Estimates for ideal, clean interfaces

Crystal	Functional	Remark	Work of separation [J/m2]
Pt(001) on MoC(10−11) (tungsten carbide structure)	ML-r2SCAN+rVV10	this method has passed no lab check, and failed one on pairs that react	4.87
orthorhombic diniobium carbide (201) deposited on orthorhombic YGe (010)	ML-r2SCAN+rVV10	-	2.81
hexagonal vanadium phosphide (10$\bar{1}$0) deposited on hexagonal ruthenium (0001)	ML-r2SCAN+rVV10	-	3.91
R-3m Bi2Te3(0001) on P63/mmc SrCuAs(0001)	ML-r2SCAN+rVV10	-	0.89
P4/nmm BaHI(001) on P3221 SiO2(01-11)	ML-r2SCAN+rVV10	-	0.43
Pm-3m ThRh3(111) on C2/m MnPS3(001)	ML-r2SCAN+rVV10	this method failed a lab check: work of separation	1.77
Cmcm CrB(111) on I4/mcm W5Si3(110)	ML-r2SCAN+rVV10	-	4.89
cubic cobalt disilicide (111) deposited on hexagonal scandium diboride (10$\bar{1}$1)	ML-r2SCAN+rVV10	-	2.89